| Formula | Symmetry | Functional | Remark | Result |
|---|---|---|---|---|
| BaAlIO$_{6}$ | P312 | ML-DFT-r2SCAN | - | hole mass (along c) 6 m_e |
| KNaLa$_{2}$C$_{4}$N$_{8}$ | P-43n | ML-r2SCAN + spin-orbit coupling | - | conduction spin splitting 0 meV |
| PaCu2N2 | P-3m1 | ML-DFT-r2SCAN | - | colour CIELAB (L*) 66 |
| LiSi$_{3}$BO$_{8}$ | P-4 | ML-r2SCAN + spin-orbit coupling | - | conduction spin splitting 0 meV |
| RaZr(PO$_{4}$)$_{2}$ | R-3m | ML-r2SCAN + spin-orbit coupling | - | r2SCAN gap with the coupling 4.6 eV |
| SrLa$_{3}$BSeBr$_{2}$O$_{15}$ | Pmm2 | ML-DFT-r2SCAN | - | largest longitudinal e 0.5 C/m² |
| Hf$_{5}$NiPd$_{4}$ | P4/mmm | ML-DFT-r2SCAN | - | interband ε2 (0.75 eV) 45 |
| glassy LaMgScO$_{x}$ (La:Mg:Sc = 55:33:12) | - | ML-r2SCAN with HSE06's shift | a learned potential made the glass; this method failed a lab check | refractive index at 633 nm 2.01 |
| S$_{3}$RhPt$_{2}$Sn$_{3}$ | P-62m | ML-DFT-r2SCAN | - | absorption of a small sphere in water (700 to 1350 nm) 5.4 μm²/μm³ |
| Ti$_{6}$NbV$_{5}$ | Cmmm | ML-DFT-r2SCAN | - | highest plasma frequency 3.0 eV |
| CdZnO2 | I-42d | ML-r2SCAN + spin-orbit coupling | - | valence spin splitting 0.0 meV |
| Ba2BiAsO6 | Fm-3m | ML-DFT-HSE06 | - | predicted least direct gap with spin-orbit coupling 3.3 eV |
| Hf$_{6}$NiSb$_{2}$ | Aea2 | ML-DFT-r2SCAN | - | mean field temperature 37 K |
| glassy Ga–C–H (7 at.% Ga, 66 at.% C and 27 at.% H, mass density 2.224 g cm⁻³) | - | ML-r2SCAN+rVV10 | a learned potential made the glass | mean bond length 1.56 Å |
| IrF$_{3}$(0001) (R-3c) grown on Si$_{3}$N$_{4}$(10-10) (P31c) | - | ML-r2SCAN+rVV10 | - | interface dipole 1.1 eV |
| BaCaBe$_{3}$Ni$_{5}$ | R-3 | ML-DFT-r2SCAN | probably metallic, and in good metals electrons carry most of the heat | minimum lattice thermal conductivity 0.9 W/(m K) |